Machine-learning estimates for real and hypothetical materials.

ML-r²SCAN run on TiRh2Zn (space group Pmmn) finished: predicted band gap = 0.00 eV
an ML model of a dielectric-dependent hybrid with spin–orbit coupling run on BaTiO₃–BaₓPb₁₋ₓSnO₃ (x = 0.5) heterointerface on a (001) PrScO₃ substrate (remark: this method failed a lab check) finished: hole barrier from the first layer into the second = 0.30 eV
ML-HSE06 run on Rb₄ZrGe₄IrO₁₄ (space group R3m, #160) finished: energy of formation = -1.90 eV per atom
ML-r²SCAN+rVV10 run on 1L Bi₂Te₃ supported on ZrSiS finished: unrelaxed work of separation = 0.31 J/m²
ML-r²SCAN with HSE06 band edges run on TiB/AlGaN₂(0001) (remark: this method failed a lab check) finished: electron barrier = 1.14 eV
ML-r²SCAN run on V4Si (space group R-3c) (remark: without LO-TO splitting) finished: top optical phonon = 388 cm⁻¹
ML-DD-r²SCANH with spin-orbit coupling run on AlRuSiP7 (space group R3m) finished: predicted band gap = 0.91 eV
ML-r²SCAN and r²SCAN+rVV10 run on Lu2CdSe4 (space group Fd-3m) finished: electronic permittivity = 6.58
ML-r²SCAN run on Zr₁₅Ti₂VSi₁₇Mo₃ (space group P6₃/mmc, #194) (remark: without LO-TO splitting) finished: top optical phonon = 439 cm⁻¹
ML-HSE06 on a learned potential's paths run on CuPdO₃ (space group P2₁, #4), Pdᵢ diffusion, ion charge: 2, path: the easiest finished: migration barrier = 0.71 eV
ML-r²SCAN run on Ca₃ScGa₇O₁₅ (space group P4/mmm, #123) finished: energy of formation = -2.52 eV per atom
ML-r²SCAN run on a-Co–Si–B (65 at.% Co, 12 at.% Si and 23 at.% B) (remark: a learned potential made the glass; the modulus is about 15% above a fully relaxed glass's) finished: Young's modulus = 197 GPa
ML-HSE06 run on CaCr2SnF12 (space group P-1) finished: predicted band gap = 5.16 eV
ML-HSE06 run on MgZnGeO₃ (100) surface (space group P-1, #2), from the bulk band edges finished: ionization potential = 5.87 eV
ML-r²SCAN run on Fe (elemental iron) (space group Fm-3m, #225), dilute-limit Rh incorporation finished: heat of solution from its element = -0.10 eV
an ML model of a dielectric-dependent hybrid with spin–orbit coupling run on β-Al₁.₂₅In₀.₅Ga₀.₂₅O₃–β-(InₓGa₁₋ₓ)₂O₃ (x = 0.125) heterointerface on a (010) β-Ga₂O₃ substrate (remark: this method failed a lab check) finished: electron barrier from the first layer into the second = -0.63 eV
ML-r²SCANh run on β-zinc tetraborate finished: static permittivity = 8.1
ML-r²SCAN+rVV10 with HSE06 band edges run on CuAu(101) on SrF2(111) (fluorite structure) finished: electron barrier = 3.95 eV
ML-PBEsol run on Er₂Ir₆As (331) surface (space group Fm-3m, #225) finished: work function = 4.39 eV
ML-r²SCAN run on TaNbBi₂O₈ (130) surface (space group P-4, #81) finished: surface energy = 0.81 J/m²
an ML model of the study of a defect (r²SCAN, against HSE06's band edges, with one trapped carrier's self-interaction removed) run on Li₂TaNbO₆ (space group R3, #146), W(Nb) defect (remark: further charges may be stable) finished: defect's formation energy in mid-gap, under the growth that favours it = -1.47 eV
ML-r²SCAN run on crystalline CuRe on top of a-ZrO₂ (remark: a learned potential made the glass) finished: unrelaxed work of separation = 2.03 J/m²
an ML model of the study of adsorption in HSE06 (starting from r²SCAN+rVV10's structures) run on YNi5 (space group P6/mmm), (10-10) surface finished: adsorption energy of O by HSE06 = -1.93 eV
ML-r²SCAN run on Sc₂PdNb (space group Fm-3m, #225) finished: plasma frequency = 4.37 eV
ML-r²SCAN run on K₂Pt₂In (space group Immm, #71) (remark: without LO-TO splitting) finished: top optical phonon = 185 cm⁻¹
ML-r²SCAN run on La₂SrO₄ (space group Cmce, #64) finished: shear modulus = 37.9 GPa
ML-r²SCAN run on amorphous Ge26Zn12Ag24Te38 (remark: a learned potential made the glass) finished: static dielectric constant = 26.3
ML-r²SCAN run on SiAs₂ (silicon diarsenide) (space group Pa-3, #205), V(As)⁰ defect, As-rich conditions finished: defect formation energy = 1.47 eV
ML-r²SCAN run on LaIrZnP (113) surface (space group P4/nmm, #129) finished: work function = 3.53 eV
ML-r²SCAN+rVV10 run on non-crystalline Hf₀.₅₄Si₀.₃₂Al₀.₁₄Ox (remark: a learned potential made the glass) finished: density = 6.30 g/cm³
ML-r²SCAN with HSE06 band edges run on Hf₃GeO₈ (space group P-43m, #215), Nb(Hf) defect (remark: further charges may be stable) finished: transition level above valence band (0/-1) = 4.83 eV
ML-r²SCAN+U run on Hf₂Co₃CuSn₂O₁₂ (space group C2/m, #12) finished: hole mass = 7.4 m_e